Surrogate-model predictions

Crystal	Space group	System	Theory	Remark	Result
α-Al2O3	-	N_O-Ta_Al complex	ML-predicted HSE06	-	binding energy (positive if they attract) (between neutral defects) 4.08 eV
HfO2	Pca21	one Be atom in an interstitial position immediately neighbouring an interstitial F atom	ML-estimated HSE06	shallow levels aren't counted	thermodynamic charge transition level (+1/-1) from the valence band 4.56 eV
4H-SiC	P63mc	interstitial Li paired with substitutional As on the C site at nearest-neighbour distance	ML-predicted HSE06	shallow levels aren't counted	E(+2/0) − E_VBM 2.51 eV